Surrogate-model predictions

Cr(110) on a VB(111) substrate / ML-predicted r2SCAN+rVV10 (remark: this method has passed no lab check, and failed one on pairs that react) / W_sep: 4.77 J m⁻²
YRh2(111)/InSb(100) / ML-predicted r2SCAN+rVV10 (remark: this method failed a lab check: work of separation) / W_sep: 2.86 J m⁻²